ML estimates for possibly hypothetical materials (not first-principles results).

With ML-HSE, we obtain for Rb2Ca2Cl7 (space group C2/m) a predicted band gap of 1.66 eV.

With ML-HSE, we obtain for Rb3NaIn8Te8As4 (space group Ima2) a predicted band gap of 1.39 eV.

With ML-HSE, we obtain for Ca3Nb4O12F2 (space group C2/c) a predicted band gap of 4.96 eV.

With ML-PBE0, we obtain for Ba8Sr23TiO32 (space group Pmmm) a predicted band gap of 2.05 eV.

With ML-HSE, we obtain for NaVCl6 (space group C2/c) a predicted band gap of 1.72 eV.

Calculations on Lu3Cd3Ga2As5Se3S8 (space group Pnma) with ML-HSE yield a predicted band gap of 1.49 eV.

Calculations on RbPbPSe4 (space group P2_1/m) with ML-HSE yield a predicted band gap of 2.19 eV.

Calculations on samarium niobate (SmNbO4) (space group C2/c) with ML-HSE (remark: 4f levels left out) yield a predicted band gap of 5.26 eV.

With ML-HSE, we obtain for C20H22CuSe4O8 (space group P2_1/c) a predicted band gap of 3.00 eV.

Calculations on MnZn6Ga2 (space group C2/m) with ML-HSE yield a predicted band gap of 0.00 eV.

With ML-HSE, we obtain for Fr2FCl (space group R-3m) a predicted band gap of 5.66 eV.

With ML-HSE, we obtain for BaSnAsP (space group P4/mmm) a predicted band gap of 0.00 eV.

With ML-evGW0, we obtain for K3Sc2CrMo18S42 (space group P3) a predicted band gap of 1.56 eV.

With ML-HSE, we obtain for Ta5P2Pd5C3O25 (space group Cc) a predicted band gap of 1.19 eV.

With ML-HSE, we obtain for MgCrAs2O7 (space group P2_1/c) a predicted band gap of 2.86 eV.

Calculations on CsLaZnSe3 (space group Cmcm) with ML-HSE yield a predicted band gap of 3.10 eV.